Y3Bi2Sb in P-3m1 / ML-DFT-HSE06 / estimated band gap: 0.0 eV
SrTeO2F2 in Cc, #9 / ML-r2SCAN+rVV10 / formation energy: -2.7 eV per atom
La2Si2O7 in C2/m, #12, O-site F (F(O)), growth conditions most conducive to defect formation / ML-r2SCAN with HSE06 band edges (remark: further charges may be stable) / formation energy with Fermi level in mid gap: 0.0 eV
BiCuO2 in C2/m, #12, (20-1) face, from the bulk band edges / ML-DFT-r2SCAN / ionization potential: 4.4 eV